Estimates, from a fitted model

Columns: ML-estimated fusion temperature [kelvin]; ML-estimated compression modulus [GPa]; ML-estimated Debye temperature [K]; ML-estimated shear modulus [GPa]
intermetallic Eu26Sn9Ru8, 1170, 37.8, 170, 20.4
Lu2CuSe3I, 1530, 46.2, 190, 22.4
Tl2Ge(PLi3)2, 936, 37.8, 260, 22.7
VSnTe3Se, 953, 33.0, 160, 14.6
lanthanum boride LaB2 (Fd-3m), 2202, 128, 530, 99
intermetallic CaNi11, 1600, 160, 420, 73
intermetallic TaPd5, 1762, 212, 310, 82
rubidium cadmium bromide Rb3CdBr5, 812, 13.3, 130, 6.8
RbTlC4N4, 363, 9.5, 120, 3.98
Pnma B4PCl9, 276, 7.4, 170, 4.28
Zn2Si2InP3O15, 1365, 89, 500, 44.4
niobium selenide NbSe, 1978, 142, 350, 78
Cl8Cr2Sr, 761, 21.1, 220, 11.7
cerium boride CeB3 (Pm-3m), 2727, 158, 550, 110
europium manganese oxide Eu2Mn2O5 (P21/c), 1841, 139, 380, 57
OBr, 270, 8.9, 140, 5.8